Estimated by a model fitted to DFT

| crystal | symmetry | case | method | remark | result |
|---|---|---|---|---|---|
| zinc-blende GaAs | F-43m | Mo on Ga's site next to Si on Ga's site | surrogate HSE06 | - | energy released by the reaction Mo_Ga(-1) + Si_Ga(+1) → Mo_Ga–Si_Ga(0) 0.35 eV |
| crystalline InGaZnO4, with Ga and Zn ordered in rows | - | Ga on Zn's site next to Sc on Ga's site | ML-predicted HSE06 | - | binding energy (positive if they attract) (Ga_Zn(+1) + Sc_Ga(0) → Ga_Zn–Sc_Ga(+1)) 0.04 eV |
| BeO | P63mc | Te hopping via vacancies, wurtzite, on O's site, paired with a vacancy of O, charge 0 | ML-predicted HSE06 | - | migration enthalpy 5.54 eV |
| 4H-SiC | - | Al on Si's site next to Pd on Si's site | ML-estimated HSE06 | - | binding energy of the 0 complex 0.48 eV |
| bixbyite In2O3 | - | interstitial Cl next to interstitial Cr | surrogate HSE06 | - | binding energy (positive if they attract) (Cl_i(+1) + Cr_i(0) → Cl_i–Cr_i(+1)) 0.51 eV |
| β-Ga2O3 | - | complex of manganese substituting for gallium and a lithium atom at an interstitial site | surrogate HSE06 | - | binding energy (positive if they attract) (Mn_Ga(0) + Li_i(+1) → Mn_Ga–Li_i(+1)) 0.11 eV |
| diamond cubic Si | Fd-3m | B_Si substitutional defect in the first coordination shell of F substituting for Si | ML-predicted HSE06 | shallow levels aren't counted | thermodynamic +2/+1 level above the valence band 0.48 eV |
| rutile GeO2 | P42/mnm | Zn on the Ge sublattice paired with the Sn-on-Ge substitution at nearest-neighbour distance | surrogate HSE06 | shallow levels aren't counted | -1/-2 charge-state transition energy above the VBM 1.27 eV |
| wurtzite AlN | - | C_N-Mo_Al complex | ML-estimated HSE06 | shallow levels aren't counted | thermodynamic +2/+1 level above the valence band 1.61 eV |
| polar orthorhombic HfO2 | - | N on O's site next to interstitial Li | ML-estimated HSE06 | - | energy gain upon N_O(-1) + Li_i(+1) → N_O–Li_i(0) 0.36 eV |
| cubic diamond (C) | - | P replacing a C atom paired with Pd substituting for C | ML-predicted HSE06 | - | pair binding energy for a Fermi level at the conduction band's bottom 2.41 eV |
| wurtzite ZnO | - | As_O substitutional defect with a vacancy left by a missing Zn atom as its nearest neighbour | ML-HSE06 | shallow levels aren't counted | thermodynamic charge transition level (+3/+1) from the valence band 1.05 eV |
| beta-Si3N4 | - | interstitial H atom and Na at an interstitial site side by side | ML-predicted HSE06 | - | reaction energy gain for H_i(+1) + Na_i(+1) → H_i–Na_i(+2) -0.57 eV |
| rhombohedral perovskite LaAlO3 | - | substitutional N on the O site immediately neighbouring substitutional Be on the Al site | surrogate HSE06 | shallow levels aren't counted | +3/+2 thermodynamic level below the CBM 4.25 eV |
| bulk 2H-WS2 | - | sulfur at a tungsten site next to a selenium atom occupying a sulfur site | ML-predicted HSE06 | - | complex binding energy for total charge -2 0.06 eV |
| sapphire (Al2O3) | - | nearest-neighbour pair of one O atom in an interstitial position and Na occupying one Al site | surrogate HSE06 | - | binding energy (positive if they attract) (Na_Al(+1) + O_i(+1) → Na_Al–O_i(+2)) 1.32 eV |
| In0.5Ga0.5As, with In and Ga in alternate (001) planes (the real alloy is mostly random) | - | nearest-neighbour configuration of substitutional Be on the Ga site and Ti on the Ga sublattice | ML-estimated HSE06 | - | binding energy at E_F = the valence band's top 0.26 eV |
| zinc-blende AlAs | - | Li in place of one Al atom next to substitutional Zr on the Al sublattice | ML-HSE06 | shallow levels aren't counted | E(+1/0) − E_VBM 0.07 eV |
| CaF2 | Fm-3m | Mg on Ca's site next to interstitial vanadium (V, which isn't a vacancy) | estimated hybrid DFT (HSE06) | - | binding energy of the complex (neutral defects, positive = bound) 0.46 eV |
| germanium | - | nearest-neighbour configuration of Sb substituting for Ge and an extra Be atom between lattice sites | ML-estimated HSE06 | - | neutral complex dissociation energy 0.35 eV |
| zinc-blende InP | - | niobium on the indium site beside sodium in place of one indium atom | ML-predicted HSE06 | - | E_B (neutral) 2.54 eV |
| zinc-blende ZnSe | - | nearest-neighbor pair of a Co interstitial and an extra, interstitial Be atom | surrogate HSE06 | - | charge-conserving binding energy for Be_i(0) + Co_i(+1) → Be_i–Co_i(+1) 0.46 eV |
| bulk hexagonal BN | - | nearest-neighbour configuration of an interstitial C atom and the Ge_B substitutional defect | ML-HSE06 | - | association energy for Ge_B(-1) + C_i(-2) → Ge_B–C_i(-3) -0.02 eV |
| HfZrO4 | Pc | Y on the Hf sublattice as a nearest neighbour of Li occupying one Hf site, an ordered alloy | estimated HSE06 | - | binding energy (positive if they attract) (between neutral defects) 1.1 eV |